Estimates for ideal, clean interfaces

Calculations on a film of PtTe (0001) on Cu (110) with ML-predicted r2SCAN+rVV10 yield a work of separation (WoS) of 1.59 J m⁻².
With ML-predicted r2SCAN+rVV10, we obtain for Fm-3m NaCl(100) on P42/mnm TiO2(100) a work of separation (WoS) of 0.21 J m⁻².
Calculations on a film of Ru (10-10) on CoSn (10-10) with ML-predicted r2SCAN+rVV10 yield a work of separation (WoS) of 4.77 J m⁻².
Calculations on a film of Ga2Te5 (101) on RbCaF3 (110) with ML-predicted r2SCAN+rVV10 yield a work of separation (WoS) of 0.58 J m⁻².